ML-PBEsol gives TiNb5C6 (C2/m) a resistivity at 300 K of 19.8 μΩ cm.

ML-r2SCAN predicts that Sc6V6Zn5Ag5PtRh (Cmmm) has a shear modulus of 43.6 GPa.

ML-r2SCAN gives NdHfMg2HN4 (P-1) (remark: 4f levels left out) an estimated band gap of 2.05 eV.

ML-r2SCAN predicts that Fr2ZnF5 (P4/mmm) has a hole mass of 2.07 m_e.

ML-r2SCAN gives ZnScAlS4 (Imma) (at 300 kelvin) an isotopically pure lattice thermal conductivity of 8.2 W/(m K).

ML-r2SCAN predicts that a neutral O vacancy in Ag2GeO3 (Cc) (O-rich) has a defect formation energy of 2.04 eV.

ML-r2SCAN gives Cd3Zr on amorphous SiO2 (remark: a learned potential made the glass; this method failed a lab check) an effective work function of 3.69 eV.

ML-PBEsol gives the Ba11Cd8As14 (100) surface (C2/m) a surface energy of 0.60 J/m².

ML-r2SCAN gives the crystalline AuNb–amorphous Al2O3 interface (remark: a learned potential made the glass) a unrelaxed work of separation of 2.23 J/m².

ML-r2SCAN+rVV10 predicts that a neutral Sn vacancy in Ag2CrSnTe3S (Cm) (in the tin-rich limit) has a defect formation energy of 1.74 eV.

ML-r2SCAN+rVV10 gives TiN (001) on top of KMgF3 (110) (remark: this method failed a lab check) a work of separation of 0.63 J/m².

ML-r2SCAN+rVV10 with HSE06 band edges gives N on O's site in SI2O6 (C2/c) (remark: further charges may be stable) a transition level above valence band (+1/0) of 0.50 eV.

ML-r2SCAN with HSE06 band edges gives a film of Nb3Au on α-Ga2O3 (0001) (remark: this method failed a lab check) an electron barrier of 0.39 eV.

ML-r2SCAN predicts that Ti and Hf on each other's sites in Ba4Hf3TiO12 (I4mm) (charge: 0) has an energy to exchange two nearby atoms of -0.02 eV.

ML-r2SCAN gives RhZr2O6 (P42/mnm) an energy of formation of -2.66 eV per atom.

ML-r2SCAN+D3 predicts that amorphous Ga15Ge5Te80 (remark: a learned potential made the glass) has a formation energy of -0.04 eV/atom.

ML-r2SCAN+rVV10 predicts that amorphous silicon aluminum phosphorus oxide (Al/(Si+Al+P) = 0.09, P/(Si+Al+P) = 0.08) (remark: a learned potential made the glass) has a density of 2.26 g/cm³.

ML-r2SCAN gives the crystalline ZrC–amorphous HfSiO4 interface (remark: a learned potential made the glass; this method failed a lab check) an effective work function of 4.57 eV.

ML-HSE06 + SOC predicts that the junction between GaAsP (P fraction 0.1875) and Al0.5625Ga0.4375As0.375Sb0.625 grown on Al0.25Ga0.75P(001) (remark: this method failed a lab check) has an electron barrier from the first layer into the second of -0.44 eV.

ML-r2SCAN predicts that NaRh5P3 (Cmcm) has a shear modulus of 60 GPa.

ML-r2SCAN+U+rVV10 and HSE06 gives potassium hexachlorostannate (R3) an electronic permittivity of 2.74.

ML-RPBE predicts that the Lu3GaSe2 (110) surface (Immm) has an adsorption energy of CO by RPBE of -0.93 eV.

ML-r2SCAN+rVV10 with HSE06 band edges gives P21/m V2O5 (001) on top of P2/c InTaO4 (110) a valence offset (film less substrate) of -1.63 eV.

an ML model of a dielectric-dependent hybrid + SOC predicts that La0.5Y0.5Sc0.25In0.75O3/KTaO3 on KTaO3(001) (remark: this method failed a lab check) has a hole barrier from the first layer into the second of 0.14 eV.